# Surrogate-model predictions for known or invented materials

* SrO (100)/Pr2O2S (0001) interface, lattice match 3: ML-r²SCAN+rVV10 (remark: this method failed a lab check) work of separation 0.77 J/m²
* CaBr2 (010)/Nb2O5 (111) interface: ML-r²SCAN+rVV10 (remark: this method failed a lab check) work of separation 0.64 J/m²